Estimates for ideal, clean interfaces

Compound  Theory  Remark  Work of separation [J/m²]
trigonal SrMg2N2 (10-11)/trigonal Ge2As2Te5 (0001) stack  ML-predicted r2SCAN+rVV10  -  0.54
P6222 NbSi2(0001) on Im-3m Fe(110)  ML-predicted r2SCAN+rVV10  -  4.89
P6/mmm ZrB2(0001) on Fm-3m Rb2S(110)  ML-predicted r2SCAN+rVV10  this method failed a lab check: work of separation  1.15
P-6m2 NbN(10-10) on Pm-3m PaIr3(100)  ML-predicted r2SCAN+rVV10  -  3.21
tetragonal Ca3BN3 (110)/rhombohedral NaBiO3 (0001) stack  ML-predicted r2SCAN+rVV10  -  1.26
Hf (0001)/OsB2 (210) (ruthenium diboride structure) stack  ML-predicted r2SCAN+rVV10  this method has passed no lab check, and failed one on pairs that react  5.01
monoclinic V2Se9 (110)/monoclinic Bi2In4S9 (001) stack  ML-predicted r2SCAN+rVV10  -  0.45
monoclinic NbAs2 (20-1)/tetragonal InGaP2 (100) [zincblende (110)] stack  ML-predicted r2SCAN+rVV10  this method failed a lab check: work of separation  1.08